Predictions of a model fitted to DFT for known or invented materials

Y2PtSi2 [P4/mbm] | ML-r²SCAN | N(E_F) with SOC 0.342 per eV per atom
Zn3GeBrO3F3 [P212121] | ML-r2SCAN+rVV10 | vibrational Helmholtz energy A_vib at 600 K -86 meV atom⁻¹